Within ML-r2SCAN+rVV10, P42/mnm IrO2(110) on R-3m GaGeTe(0001) (remark: this method failed a lab check) is found to have a W_sep of 0.57 J m⁻².

Within ML-r2SCAN+rVV10, Fm-3m TiN(100) on Fm-3m KCl(100), fit 2 (remark: this method failed a lab check) is found to have a W_sep of 0.33 J m⁻².